CdBi₂Se₄ homobilayer by ML-r²SCAN+rVV10 (remark: this method failed a lab check) -> work of adhesion (W_ad) 0.319 J/m2
Pd₂TlS₃ homobilayer by ML-r²SCAN+rVV10 (remark: this method failed a lab check) -> work of adhesion (W_ad) 0.501 J/m2
Hf₂PSe₂ homobilayer by ML-r²SCAN+rVV10 (remark: this method failed a lab check) -> work of adhesion (W_ad) 0.340 J/m2
bilayer 1T-Nb2CS2 by ML-r²SCAN+rVV10 (remark: this method failed a lab check) -> work of adhesion (W_ad) 0.393 J/m2
bilayer SnPTe3 by ML-r²SCAN+rVV10 (remark: this method failed a lab check) -> work of adhesion (W_ad) 0.305 J/m2
CrOBr homobilayer by ML-r²SCAN+rVV10 (remark: this method failed a lab check) -> work of adhesion (W_ad) 0.251 J/m2
bilayer SrSeI3 by ML-r²SCAN+rVV10 (remark: this method failed a lab check) -> work of adhesion (W_ad) 0.216 J/m2
(IO)₂SO₄ homobilayer by ML-r²SCAN+rVV10 (remark: this method failed a lab check) -> work of adhesion (W_ad) 0.266 J/m2
TaNiTe₅ homobilayer by ML-r²SCAN+rVV10 (remark: this method failed a lab check) -> work of adhesion (W_ad) 0.347 J/m2
bilayer CdIn₂Se₄ (space group 186) by ML-r²SCAN+rVV10 (remark: this method failed a lab check) -> work of adhesion (W_ad) 0.307 J/m2
Sr₃Fe₂O₅Br₂ homobilayer by ML-r²SCAN+rVV10 (remark: this method failed a lab check) -> work of adhesion (W_ad) 0.317 J/m2
bilayer InSBr by ML-r²SCAN+rVV10 (remark: this method failed a lab check) -> work of adhesion (W_ad) 0.204 J/m2
bilayer CoPSe3 by ML-r²SCAN+rVV10 (remark: this method failed a lab check) -> work of adhesion (W_ad) 0.296 J/m2
ZrCl₂ homobilayer by ML-r²SCAN+rVV10 (remark: this method failed a lab check) -> work of adhesion (W_ad) 0.251 J/m2
bilayer NaW2O2Br6 by ML-r²SCAN+rVV10 (remark: this method failed a lab check) -> work of adhesion (W_ad) 0.242 J/m2
bilayer ZnAs2O4 by ML-r²SCAN+rVV10 (remark: this method failed a lab check) -> work of adhesion (W_ad) 0.353 J/m2
ReSeS homobilayer by ML-r²SCAN+rVV10 (remark: this method failed a lab check) -> work of adhesion (W_ad) 0.333 J/m2
bilayer Ti2Se by ML-r²SCAN+rVV10 (remark: this method failed a lab check) -> work of adhesion (W_ad) 0.481 J/m2
TaFeTe₃ homobilayer by ML-r²SCAN+rVV10 (remark: this method failed a lab check) -> work of adhesion (W_ad) 0.334 J/m2
bilayer CrSe2 by ML-r²SCAN+rVV10 (remark: this method failed a lab check) -> work of adhesion (W_ad) 0.441 J/m2
ThAgAs₂Se₆ homobilayer by ML-r²SCAN+rVV10 (remark: this method failed a lab check) -> work of adhesion (W_ad) 0.297 J/m2
bilayer ZnBiP2Se6 by ML-r²SCAN+rVV10 (remark: this method failed a lab check) -> work of adhesion (W_ad) 0.259 J/m2
TiNBr homobilayer by ML-r²SCAN+rVV10 (remark: this method failed a lab check) -> work of adhesion (W_ad) 0.245 J/m2
PdO₂ homobilayer by ML-r²SCAN+rVV10 (remark: this method failed a lab check) -> work of adhesion (W_ad) 0.384 J/m2